Machine-learning estimates for known or invented materials (not simulated directly)

When In0.3125Ga0.6875As0.75Sb0.25/Ga0.625In0.375Sb, pseudomorphic on GaSb(110) is calculated with ML-HSE06 + spin-orbit coupling (remark: this method failed a lab check), the electron barrier from the first layer into the second is 0.8 eV.
When Al0.9375Ga0.0625As0.1875Sb0.8125/AlSb on GaSb(001) is calculated with ML-HSE06 + spin-orbit coupling (remark: this method failed a lab check), the electron barrier from the first layer into the second is 0.1 eV.
We ran ML-HSE06 + spin-orbit coupling on AlAs0.125P0.375Sb0.5/Al0.6875In0.3125As, pseudomorphic on InAs(001) (remark: this method failed a lab check) and found that its electron barrier from the first layer into the second is 0.0 eV.
We ran ML-HSE06 + spin-orbit coupling on ZnSe/Ge0.0625Si0.9375, pseudomorphic on Zn0.875Mg0.125Se(110) (remark: this method failed a lab check) and found that its electron barrier from the first layer into the second is -0.3 eV.
When GaSb0.875As0.125/Ga0.125In0.875As, pseudomorphic on InAs(001) is calculated with ML-HSE06 + spin-orbit coupling (remark: this method failed a lab check), the electron barrier from the first layer into the second is -0.7 eV.
When In0.0625Al0.0625Ga0.875As0.9375Sb0.0625/InAs, pseudomorphic on GaAs(001) is calculated with ML-HSE06 + spin-orbit coupling (remark: this method failed a lab check), the electron barrier from the first layer into the second is -0.5 eV.
We ran ML-HSE06 + spin-orbit coupling on Al0.5Ga0.5As0.25Sb0.75/Ga0.5Al0.5Sb, pseudomorphic on GaP(110) (remark: this method failed a lab check) and found that its electron barrier from the first layer into the second is -0.1 eV.
When InAs/InSb, pseudomorphic on In0.25Ga0.75As(001) is calculated with ML-HSE06 + spin-orbit coupling (remark: this method failed a lab check), the electron barrier from the first layer into the second is 0.4 eV.
When MgS/Al0.75Ga0.25As0.0625Sb0.9375 on GaSb(001) is calculated with ML-HSE06 + spin-orbit coupling (remark: this method failed a lab check), the electron barrier from the first layer into the second is 0.2 eV.
We ran ML-HSE06 + spin-orbit coupling on Ga0.375Al0.625Sb/Al0.125In0.875As, pseudomorphic on GaSb(001) (remark: this method failed a lab check) and found that its electron barrier from the first layer into the second is -1.2 eV.
When Ga0.1875Al0.8125N/In0.25Al0.3125Ga0.4375N, pseudomorphic on GaN(0001) is calculated with ML-HSE06 + spin-orbit coupling (remark: this method failed a lab check), the electron barrier from the first layer into the second is -1.3 eV.
When ZnTe0.25Se0.75/Mg0.8125Cd0.1875S, pseudomorphic on Si0.125Ge0.875(001) is calculated with ML-HSE06 + spin-orbit coupling (remark: this method failed a lab check), the electron barrier from the first layer into the second is 0.2 eV.
When Ge0.5Si0.5/Ge0.9375Si0.0625, pseudomorphic on Si(001) is calculated with ML-HSE06 + spin-orbit coupling (remark: this method failed a lab check), the electron barrier from the first layer into the second is 0.2 eV.
We ran ML-HSE06 + spin-orbit coupling on InP/InSb0.125As0.875, pseudomorphic on InAs(001) (remark: this method failed a lab check) and found that its electron barrier from the first layer into the second is -0.5 eV.
When CdTe/Mg0.8125Hg0.1875Te, pseudomorphic on ZnTe(110) is calculated with ML-HSE06 + spin-orbit coupling (remark: this method failed a lab check), the electron barrier from the first layer into the second is 0.4 eV.
When Si0.8125Ge0.0625Sn0.125/Ge0.84375Si0.15625, pseudomorphic on Si(110) is calculated with ML-HSE06 + spin-orbit coupling (remark: this method failed a lab check), the electron barrier from the first layer into the second is 0.3 eV.
When Ge/Al0.5625Ga0.4375As0.75P0.25, pseudomorphic on Si0.75Ge0.25(001) is calculated with ML-HSE06 + spin-orbit coupling (remark: this method failed a lab check), the electron barrier from the first layer into the second is -0.1 eV.
When GaAs0.875Sb0.125/In0.25Al0.75As0.75P0.25 on GaAs(110) is calculated with ML-HSE06 + spin-orbit coupling (remark: this method failed a lab check), the electron barrier from the first layer into the second is 0.1 eV.
When AlSb0.875P0.125/In0.5Al0.5As0.625Sb0.375, pseudomorphic on Al0.875Ga0.125Sb(001) is calculated with ML-HSE06 + spin-orbit coupling (remark: this method failed a lab check), the electron barrier from the first layer into the second is -0.5 eV.
When Ga0.125Al0.875As/GaP0.9375As0.0625, pseudomorphic on GaAs(001) is calculated with ML-HSE06 + spin-orbit coupling (remark: this method failed a lab check), the electron barrier from the first layer into the second is -0.1 eV.
We ran ML-HSE06 + spin-orbit coupling on CdS0.0625Se0.625Te0.3125/AlAs0.5Sb0.5 on GaAs(001) (remark: this method failed a lab check) and found that its electron barrier from the first layer into the second is 0.7 eV.
When Zn0.375Cd0.625S0.0625Se0.9375/In0.125Al0.625Ga0.25As0.5Sb0.5, pseudomorphic on InAs(001) is calculated with ML-HSE06 + spin-orbit coupling (remark: this method failed a lab check), the electron barrier from the first layer into the second is 0.8 eV.
When Ga0.625In0.375As/Al0.875Ga0.125As0.75Sb0.25, pseudomorphic on InP(001) is calculated with ML-HSE06 + spin-orbit coupling (remark: this method failed a lab check), the electron barrier from the first layer into the second is 0.8 eV.
We ran ML-HSE06 + spin-orbit coupling on AlAs0.625Sb0.375/GaAs0.625Sb0.375 on InP(001) (remark: this method failed a lab check) and found that its electron barrier from the first layer into the second is -0.4 eV.